Machine-learning estimates for possibly hypothetical materials.

Calculations on Co₄Na₃Ge [Im3̄m, #229] with ML-r²SCAN yield a crystal density of 4.7 g/cm³. With ML-r2SCAN+rVV10, we obtain for Pm-3m PbTiO3(100) on R-3m Bi2Te2Se(0001) an interface dipole potential of 0.3 eV. Calculations on GdAl₂Si₂ [I4/mmm, #139] with ML-r²SCAN yield a tensile modulus of 101 GPa. Calculations on La₄Ni₂Cu₅ [P2/m, #10] with ML-r²SCAN yield a bulk modulus (K) of 62 GPa. With ML-r2SCAN+rVV10, we obtain for amorphous W33Te53Ga14 (remark: a learned potential made the glass) an average CN of 6. Calculations on Eu₃CH [C2/m, #12] with ML-r²SCAN yield a magnitude of the spin polarisation P at the Fermi energy of 59 %. With ML-r²SCAN, we obtain for Ba2Mn7O18 [P-1] a C66 of 71 GPa. Calculations on Ba₂V₃WO₁₂ [R3̄m, #166] with ML-r2SCAN+U yield a mean-field ordering temperature of 11 K.